| Crystal | Space group | System | Method | Remark | Result |
|---|---|---|---|---|---|
| InAlAs2(110)–NbRh3 interface | - | - | ML-r²SCAN | - | interface energy 0.6 J/m² |
| AlSb–CdSe heterointerface on a (110) InAs0.4375P0.5625 substrate | - | - | ML-HSE06 + SOC | this method failed a lab check | electron barrier from the first layer into the second -1.0 eV |
| BaGeF6 | R-3 | - | ML-HSE | - | electronic permittivity 2.2 |
| amorphous Hf58Ti42 oxide | - | - | ML-r2SCAN with HSE06's shift | a learned potential made the glass; this method failed a lab check | estimated Tauc gap 4.2 eV |
| bilayer Sn3S2 | - | - | ML-r2SCAN+rVV10 | this method failed a lab check | work of separation 0.42 J/m² |
| Zr2GeSi3 | Imm2 | (001)-oriented surface | ML-RPBE | - | adsorption energy of O by RPBE -0.2 eV |
| Sr10Mo8Ir4O35 | Cmcm | - | ML-r²SCAN | - | bulk modulus 194 GPa |
| amorphous Hf77Zr17Al6 oxynitride with 45% N | - | - | ML-r2SCAN+rVV10 | a learned potential made the glass | Young's modulus 163 GPa |